Approximate values from a learned model for real and hypothetical materials (not first-principles results)

Formula; Space group; System; Theory; Remark; Result
tetragonal La10P2S19O5; P-4m2; (113) surface; ML-r²SCAN; -; ionization energy 5.00 eV
tetragonal Sr2ZnSN4; I-42m; -; ML-r²SCAN; -; bulk modulus 106 GPa
SiC; F-43m; N on C's site; ML-HSE; further charges may be stable; transition level above valence band (+1/0) 2.20 eV
monoclinic PaVO5; C2/c; 300 K; ML-r²SCAN; -; isotopically pure lattice thermal conductivity 2.34 W/(m K)
sinnerite (Cu6As4S9); -; N at the S position; ML-HSE; further charges may be stable; transition level above valence band (0/-1) 0.00 eV
Pd; -; dilute-limit Sc incorporation; ML-r²SCAN; -; heat of solution from its element -3.69 eV
interface between nickel monoaluminide (110) and Sr-terminated cubic perovskite-type SrVO3(001); -; -; ML-r²SCAN+rVV10; this method failed a lab check; work of separation 1.11 J/m²
silicon(111) covered by HfNi2Ga; -; -; ML-r²SCAN with HSE06 band edges; this method failed a lab check; electron barrier 0.43 eV
orthorhombic Mg3Ti2O7; Cmc2_1; -; ML-r²SCAN; -; formation energy -3.14 eV per atom
tetragonal AgFeI4; P-42c; -; ML-r²SCAN+U+rVV10; -; hole mass 2.06 m_e
amorphous As32Si14Te34Se20; -; -; ML-r²SCAN; a learned potential made the glass; static dielectric constant 13.3
junction between magnesium sulfide and In0.3125Ga0.6875As0.8125P0.1875, strained to GaAs (001); -; -; ML-HSE06 + SOC; this method failed a lab check; hole barrier from the first layer into the second -2.44 eV
Fm-3m platinum(111) on P6_3/mmc palladium monotelluride (0001), lattice match 2; -; -; ML-r²SCAN+rVV10; this method failed a lab check; work of separation 2.39 J/m²
AuTi–amorphous alumina interface; -; -; ML-r²SCAN; "a learned potential made the glass; this method failed a lab check"; effective work function 4.03 eV
SrO; Fm-3m; Pm on Sr's site; ML-r²SCAN with HSE06 band edges; "further charges may be stable; 4f levels left out"; transition level above valence band (+1/0) 4.78 eV
trigonal Zn2O(CN2); P3m1; (10-11) surface; an ML model of the study of adsorption in HSE06 (starting from r²SCAN's structures); -; adsorption energy of H2O by HSE06 -0.85 eV